Neural-network predictions (not calculations):

When the Mo (110)–calcite-type MgCO₃ (101̄4) interface is calculated with ML-r2SCAN+rVV10 (remark: this method failed a lab check), the work of separation is 0.75 J/m².

We ran ML-HSE06 on a learned potential's paths on migration of the Te interstitial in ordered ZnSe₀.₇₅Te₀.₂₅ (P4̄3m) (path: the easiest) and found that its migration barrier is 0.37 eV.

We ran ML-r2SCAN+rVV10 on Nb₃Zr₁₈C₆N₅ (P4₂/mnm) and found that its energy of formation is -1.06 eV per atom.

When In₂BeZn₃Li₂Te₈ (Pmn2₁) is calculated with ML-HSE06 hybrid DFT, the predicted band gap is 2.11 eV.